ML-r2SCAN+rVV10 predicts that amorphous Si₀.₈₇Zn₀.₁₃OxNy (N/(N+O) = 0.37) (remark: a learned potential made the glass) has a gravimetric density of 2.84 g/cm^3.
ML-r2SCAN+rVV10 gives the ReB₂ (101̄0) (rhenium diboride type)/In (101) interface (remark: this method failed a lab check) a work of separation of 2.55 J m⁻².
ML-r²SCAN predicts that a (221)-oriented surface of cubic YSb₃ in Pm3̄m, cubic has a WF of 4.10 eV.
ML-r2SCAN+rVV10 with HSE06 band edges gives the ZrO₂ (001) (baddeleyite structure)/CuZn (110) interface an n-type SBH of 1.20 eV.
ML-r²SCAN predicts that the HfOs–SiGe (001) interface has an interfacial energy of 1.09 J m⁻².
ML-r2SCAN with HSE06 band edges predicts that the Nb₃Ga–Si (001) interface, with interfacial Ge (remark: this method failed a lab check) has an n-type SBH of 0.34 eV.
ML-r2SCAN on a learned potential's paths predicts that interstitial Pd diffusion in cubic Nb₂PdIn in Fm3̄m, cubic (path: the easiest) has a migration barrier of 0.30 eV.
ML-r2SCAN+U gives monoclinic Tl₃CrF₆ in P2₁/c, monoclinic an electron effective mass of 0.79 m₀.
ML-r²SCAN predicts that the (11-20) surface of LaYO3 in R-3 has a surface energy σ of 1.07 J m⁻².
ML-r²SCAN gives tetragonal Y₃TiIn₄ in P4/mmm, tetragonal a compression modulus of 67 GPa.
ML-r2SCAN with HSE06's shift predicts that amorphous Se₃₆La₃₄As₃₀ (remark: a learned potential made the glass; this method failed a lab check) has a predicted Tauc gap of 1.86 eV.
ML-HSE predicts that a (101)-oriented surface of tetragonal NaHg₂PSe₄ in I4̄2m, tetragonal (from the bulk band edges) has an ionization potential of 5.15 eV.